Machine-learning estimates, not calculations

ML-predicted r²SCAN+rVV10 predicts that Fddd TiSi2(001) on Im-3m Fe(111) has a work of separation of 4.3 J/m^2.